Estimates for ideal, clean interfaces

compound; functional; remark; work of separation (WoS) [J m-2]
cubic Co2MnSi(110) on top of cubic CdF2(110); ML-predicted r2SCAN+rVV10; this method failed a lab check: work of separation; 1.3
tetragonal TlAlF4(001) on top of tetragonal K2PdCl4(001); ML-predicted r2SCAN+rVV10; -; 0.6
Im-3m Nb(110) on I4/m Nb5Se4(100); ML-predicted r2SCAN+rVV10; -; 1.9
half-Heusler LiZnP(110) on top of orthorhombic V2MoO8(010); ML-predicted r2SCAN+rVV10; -; 1.5